{"formula": "SiGe (Ge content 31.25%)/Si0.5Ge0.4375Sn0.0625 heterojunction on Si0.875Sn0.125(001)", "xc": "ML-HSE06 with spin–orbit coupling", "remark": "this method failed a lab check", "conduction band step from Si0.6875Ge0.3125 to Si0.5Ge0.4375Sn0.0625 [eV]": 0.23}
{"formula": "orthorhombic Ba2As2O7", "sg": "No. 74", "xc": "ML-r2SCAN+rVV10", "K0 [GPa]": 125}
{"formula": "tetragonal Si3Mn2Ru", "sg": "No. 123", "xc": "ML-r²SCAN", "modulus of rigidity [GPa]": 112}
{"formula": "hexagonal Cd2Ba", "sg": "No. 191", "case": "Cd_Ba + Ba_Cd antisite pair, charge: 0", "xc": "ML-r²SCAN", "formation energy of a close antisite pair [eV]": 2.12}